ML estimates:

Crystal & Space group & Case & Theory & Remark & Result \\
\hline
Ag6GeO4(WO4) & I41/amd & Ag and Ge on each other's sites, charge: 0 & ML-r²SCAN & - & site-exchange energy for two neighboring atoms 4.13 eV \\
CaLaScSi$_2$ & P2$_1$/c & - & ML-r²SCAN & - & enthalpy of formation -0.68 eV/atom \\
P$_6$PdS$_{12}$Sc$_3$Sr$_4$Y$_3$ & P$\bar{1}$ & - & ML-r²SCAN & - & modulus of elasticity in shear 35.0 GPa \\
Ca$_2$O$_8$Sn$_3$ & C2/m & - & ML-r²SCAN+U and HSE06 & - & static ε$_r$ 9.0 \\
Al5GaAg4Sn3Pd & I4/mmm & - & ML-r²SCAN & - & predicted energy gap 0.00 eV \\
4H-SiC/a-Er$_{0.7}$Zr$_{0.3}$O$_{1.65}$ interface & - & - & ML-r²SCAN with hybrid band edges & a learned potential made the glass; this method failed a lab check; 4f levels left out & conduction band discontinuity (insulator minus the semiconductor) 0.21 eV \\
amorphous La67Al24Ti9 oxide & - & - & an ML model of a learned potential & - & density ρ 5.35 g/cc \\
a-Te$_{0.42}$Ti$_{0.31}$Zr$_{0.16}$Ta$_{0.11}$O$_{2.055}$ & - & - & ML-r²SCAN & a learned potential made the glass & static dielectric constant ε$_0$ 21.9 \\
Se$_{0.47}$Te$_{0.27}$P$_{0.17}$Si$_{0.09}$ glass & - & - & ML-r²SCAN+rVV10 & a learned potential made the glass & per-atom formation energy -0.06 eV/atom \\
Ga$_5$MgZr$_4$ & P4/mmm & - & ML-r²SCAN & - & bare plasma frequency ω$_{pl}$ 4.42 eV \\
Ag$_4$MnTe$_4$ & I$\bar{4}$2m & - & ML-r²SCAN & - & modulus of elasticity in shear 8.0 GPa \\
AlPd$_4$V & P4/mmm & - & ML-r²SCAN & - & bulk elastic modulus 171 GPa \\